# Estimates from a network trained on simulations for possibly hypothetical materials (not first-principles results)

melt-quenched amorphous La$_{22.9}$Al$_{12.3}$Sr$_{4.5}$Y$_{1.2}$O$_{59.1}$ / ML-r2SCAN (remark: a learned potential made the glass) / predicted band gap including tail states 3.9 eV